Output of a DFT surrogate for materials that may not exist (not first-principles results):

Calculations on TiBiSb (P6222) with ML-r2SCAN yield a plasma frequency of 2.40 eV.
With ML-r2SCAN+rVV10, we obtain for orthorhombic Dy₂ZrTiCu₂As₄ (Pnma, No. 62) a plasma frequency of 2.09 eV.
With ML-r2SCAN, we obtain for hexagonal Nb₆FeIn₂ (P-62m, No. 189) a plasma frequency of 2.93 eV.
With ML-r2SCAN, we obtain for tetragonal CrFeIr₆ (P4/mmm, No. 123) a plasma frequency of 5.28 eV.
Calculations on orthorhombic LaY₃Ga₁₆Ni₄ (Cmcm, No. 63) with ML-r2SCAN yield a plasma frequency of 3.43 eV.
Calculations on orthorhombic SmYAlInCu₂Ag₂ (Imm2, No. 44) with ML-r2SCAN yield a plasma frequency of 3.94 eV.
With ML-r2SCAN, we obtain for tetragonal Ca₂MgTe₉ (P4/mmm, No. 123) a plasma frequency of 5.62 eV.
Calculations on Pr2Al3Ge4 (Cmce) with ML-r2SCAN yield a plasma frequency of 3.42 eV.
Calculations on monoclinic PRu₁₆C₇N₆ (C2/m, No. 12) with ML-r2SCAN yield a plasma energy in r2SCAN of 3.03 eV.
Calculations on orthorhombic Y₂CuSb (Amm2, No. 38) with ML-r2SCAN yield a plasma frequency of 2.86 eV.
With ML-r2SCAN, we obtain for monoclinic Al₃IrAu₄O₉ (Pm, No. 6) a plasma frequency of 1.64 eV.
With ML-r2SCAN, from the Fermi surface, we obtain for Zr6As2N (C2/m) a mean plasma frequency of 2.93 eV.